Machine-learning estimates, not calculations

{"formula": "Mg(0001)/antifluorite-structured Na2O(110) interface", "xc": "ML-r2SCAN+rVV10", "remark": "this method failed a lab check: a work of adhesion's change between two substrates", "work of separation [J m-2]": 1.02}
{"formula": "Fd-3m HfMo2(100) on Pnma CaSnO3(100)", "xc": "ML-r2SCAN+rVV10", "remark": "this method failed a lab check: work of separation", "work of separation [J m-2]": 3.46}
{"formula": "L12 PaIr3(110)/CaFe2O4-type SrY2O4(100) interface", "xc": "ML-r2SCAN+rVV10", "remark": "this method failed a lab check: work of separation", "work of separation [J m-2]": 1.53}
{"formula": "Sr(111)/orthorhombic perovskite-structured CaTiO3(001) interface", "xc": "ML-r2SCAN+rVV10", "remark": "this method failed a lab check: a work of adhesion's change between two substrates", "work of separation [J m-2]": 1.04}